Learned estimates of DFT results for materials that may not exist (not simulated directly)

Calculations on Ca5Y2O7 (Aem2) with ML-HSE06 yield a predicted VBM–CBM gap of 0.34 eV.

Calculations on Hf2CsO3N (Imm2, no. 44) with ML-r²SCAN+D4 yield a ΔHf of -2.87 eV per atom.